tetragonal Sr₂Ti₃AgSb₄ (space group No. 115) by ML-r2SCAN → plasma frequency 1.74 eV
BaPtGe2 (space group P3m1) by ML-r2SCAN → plasma frequency 4.14 eV
tetragonal SrPdAgP (space group No. 129) by ML-r2SCAN → plasma frequency 4.37 eV
HfTiGa2 (space group P4/mmm) by ML-r2SCAN → plasma frequency 4.97 eV